These calculated values have been blurred a little, so none is exact

The Mg_In-Ti_In pair in bixbyite In2O3 was studied in approximate HSE06, where its binding energy of the pair in charge state +1 equals 0.14 eV.
The 1NN complex of the La_Zr substitutional defect with substitutional La on the Zr site in monoclinic ZrO2 in P21/c was studied in approximate HSE06, where its complex binding energy with E_F at the conduction band's bottom equals -0.51 eV.
Within approximate HSE06, Mn in interstitial configuration [+2] in AlN in P63mc (wurtzite, unpaired electrons: 5) is found to have a rate-limiting migration barrier (within the (0 0 1) plane) of 1.54 eV.
Within approximate HSE06, a single O vacancy paired with an extra H atom between lattice sites at nearest-neighbour distance in monoclinic HfO2 is found to have a complex binding energy with E_F at the conduction band's bottom of 0.49 eV.
A Mg_Ga substitution beside a Cd_Ga substitution in zinc-blende GaP was studied in approximate HSE06, where its binding energy associated with Cd_Ga(-1) + Mg_Ga(-1) → Cd_Ga–Mg_Ga(-2) equals -0.2 eV.
Interstitial Ta atoms carrying total charge +2 in ZrSiO4 (zircon-type, unpaired electrons: 1) was studied in approximate HSE06, where its activation energy for migration (along [0 0 1]) equals 0.45 eV.
Within approximate HSE06, the Y-on-Hf substitution with F at a site normally held by O as its nearest neighbour in HfSiO4 in I41/amd is found to have a binding energy for all-neutral constituents of 6.92 eV.
N in place of one S atom paired with O at a S site in molybdenite (MoS2) in P63/mmc was studied in approximate HSE06 (remark: N_S–O_S(0) has its parts in two layers), where its binding energy, neutral complex from neutral partners equals -0.01 eV.
One Si atom in place of a host Al atom and Ca occupying one La site on neighbouring sites in rhombohedral LaAlO3 in R-3c was studied in approximate HSE06, where its neutral binding energy equals 4.94 eV.
A complex of silicon in place of one lanthanum atom and substitutional strontium on the lanthanum sublattice in hexagonal La2O3 in P-3m1 was studied in approximate HSE06, where its binding energy (positive if they attract) (between neutral defects) equals 4.49 eV.
Within approximate HSE06, a complex of boron replacing a gallium atom and a silicon atom occupying a gallium site in wurtzite GaN in P63mc is found to have a binding energy (positive if they attract) (between neutral defects) of 0.05 eV.
The F vacancy beside O at a F site in fluorite CaF2 was studied in approximate HSE06, where its ε(-1/-2) above the valence band maximum equals 10.14 eV.
Within approximate HSE06, a vacancy on the In sublattice immediately neighbouring Mg on the Zn sublattice in InGaZnO4 in P2/m (an ordered alloy) (remark: the host may rearrange around Mg_Zn–v_In(0); Mg_Zn–v_In can rearrange into a lower defect; the host may rearrange around v_In(0)) is found to have an energy lowering upon pairing, Mg_Zn(0) + v_In(0) → Mg_Zn–v_In(0) of -0.38 eV.
The nearest-neighbour configuration of a single Pt atom replacing Si and the Se_Si substitutional defect in c-Si was studied in approximate HSE06, where its energy released by the reaction Pt_Si(0) + Se_Si(+2) → Pt_Si–Se_Si(+2) equals 1.01 eV.
Sc on Si's site in 4H-SiC was studied in approximate HSE06 (remark: at or just beyond a band edge in HSE06), where its E(+1/0) − E_VBM equals -0.11 eV.
Na on the Sn site beside an In atom occupying a Sn site in tetragonal SnO was studied in approximate HSE06, where its binding energy evaluated at the valence band's top equals -0.03 eV.